{"compound": "Zr6DyN", "space_group": "P-31c", "method": "ML-r²SCAN", "minimum unscreened plasma frequency [eV]": 1.72}
{"compound": "NiRh3Se8", "space_group": "C2/m", "method": "ML-r2SCAN+rVV10", "minimum unscreened plasma frequency [eV]": 3.15}
{"compound": "Sc2Ni2Be4B", "space_group": "I4/mmm, tetragonal", "method": "ML-r²SCAN", "minimum unscreened plasma frequency [eV]": 3.59}
{"compound": "Ti2CoZn", "space_group": "P4/mmm, tetragonal", "method": "ML-r²SCAN", "minimum unscreened plasma frequency [eV]": 2.27}
{"compound": "TiZn2CdSi4", "space_group": "P-3m1", "method": "ML-r²SCAN", "minimum unscreened plasma frequency [eV]": 2.01}
{"compound": "Sc2CrMn3", "space_group": "R-3m, rhombohedral", "method": "ML-r²SCAN", "minimum unscreened plasma frequency [eV]": 2.11}
{"compound": "MgRu2Ge2", "space_group": "P4/mbm, tetragonal", "method": "ML-r²SCAN", "minimum unscreened plasma frequency [eV]": 3.84}
{"compound": "In3Ru2Bi4", "space_group": "C2/m, monoclinic", "method": "ML-r2SCAN+rVV10", "minimum unscreened plasma frequency [eV]": 2.33}
{"compound": "InNiGe", "space_group": "P-6m2", "method": "ML-r²SCAN", "minimum unscreened plasma frequency [eV]": 5.77}
{"compound": "Zr2RuGe2", "space_group": "C2/m, monoclinic", "method": "ML-r²SCAN", "minimum unscreened plasma frequency [eV]": 2.15}
{"compound": "LaMgAg4", "space_group": "Cmmm, orthorhombic", "method": "ML-r²SCAN", "minimum unscreened plasma frequency [eV]": 4.22}
{"compound": "Sr2AuScTe4", "space_group": "P2/m, monoclinic", "method": "ML-r2SCAN+rVV10", "minimum unscreened plasma frequency [eV]": 0.25}
{"compound": "YFeRh4Ga2", "space_group": "P4/mmm, tetragonal", "method": "ML-r²SCAN", "minimum unscreened plasma frequency [eV]": 2.17}
{"compound": "HfPbBi", "space_group": "Fddd, orthorhombic", "method": "ML-r²SCAN", "minimum unscreened plasma frequency [eV]": 3.11}
{"compound": "CuIn12Sn6", "space_group": "R-3, rhombohedral", "method": "ML-r²SCAN", "minimum unscreened plasma frequency [eV]": 4.76}
{"compound": "GdAgZn", "space_group": "P-62m, hexagonal", "method": "ML-r²SCAN", "minimum unscreened plasma frequency [eV]": 2.95}
{"compound": "La2Sc3Pt4", "space_group": "P21/c, monoclinic", "method": "ML-r²SCAN", "minimum unscreened plasma frequency [eV]": 1.86}
{"compound": "PdPtSi2", "space_group": "Pmc21, orthorhombic", "method": "ML-r²SCAN", "minimum unscreened plasma frequency [eV]": 4.30}
{"compound": "Ga10NiAg12Pt", "space_group": "P3m1, trigonal", "method": "ML-r²SCAN", "minimum unscreened plasma frequency [eV]": 4.88}
{"compound": "AlZn3In2Ag6Sn3", "space_group": "P4mm", "method": "ML-r²SCAN", "minimum unscreened plasma frequency [eV]": 5.63}
{"compound": "Zr3Ti2Cu3", "space_group": "P63/mcm", "method": "ML-r²SCAN", "minimum unscreened plasma frequency [eV]": 1.92}
{"compound": "PdAuCdMg", "space_group": "P4mm, tetragonal", "method": "ML-r²SCAN", "minimum unscreened plasma frequency [eV]": 7.29}
{"compound": "Y2MgRu4P3", "space_group": "P-4m2", "method": "ML-r²SCAN", "minimum unscreened plasma frequency [eV]": 2.73}
{"compound": "La5Bi4Ga", "space_group": "P4/mmm, tetragonal", "method": "ML-r²SCAN", "minimum unscreened plasma frequency [eV]": 1.42}
{"compound": "CaBi2P", "space_group": "P4mm, tetragonal", "method": "ML-r2SCAN+rVV10", "minimum unscreened plasma frequency [eV]": 1.92}
{"compound": "ZnPd2CO6", "space_group": "Cmmm", "method": "ML-r²SCAN", "minimum unscreened plasma frequency [eV]": 0.39}
{"compound": "Cu9Au2Zn", "space_group": "P4/mmm, tetragonal", "method": "ML-r²SCAN", "minimum unscreened plasma frequency [eV]": 7.67}
{"compound": "Ti8GaCuSb2Mo", "space_group": "P31m", "method": "ML-r²SCAN", "minimum unscreened plasma frequency [eV]": 1.43}
{"compound": "Ba4Co9Al13", "space_group": "P-31m, trigonal", "method": "ML-r²SCAN", "minimum unscreened plasma frequency [eV]": 1.21}
{"compound": "Sr3Cu6BiSb2As6", "space_group": "P-6m2, hexagonal", "method": "ML-r²SCAN", "minimum unscreened plasma frequency [eV]": 0.99}
{"compound": "SnNb2Se4", "space_group": "P-3m1, trigonal", "method": "ML-r2SCAN+rVV10", "minimum unscreened plasma frequency [eV]": 1.17}
{"compound": "Cd3AlP5", "space_group": "I4/mcm, tetragonal", "method": "ML-r2SCAN+rVV10", "minimum unscreened plasma frequency [eV]": 1.15}